# Learned estimates of DFT results for materials that may not exist

ML-HSE06 + SOC predicts that GaAs/Al0.625Ga0.375As0.625Sb0.375 on In0.6875Al0.3125As(001) (remark: this method failed a lab check) has a conduction-band offset (Al$_{0.625}$Ga$_{0.375}$As$_{0.625}$Sb$_{0.375}$ minus GaAs) of 0.74 eV.